Task: estimate the ML-r2SCAN+rVV10 result for Fm-3m LiBr(100) on F-43m BP(100), fit 2 (remark: this method failed a lab check).
Answer: ideal work of separation 0.3 J/m2

Task: estimate the ML-r2SCAN+rVV10 result for Pm-3m YAg(110) on Pnma ZnMnO3(010) (remark: this method failed a lab check).
Answer: ideal work of separation 5.0 J/m2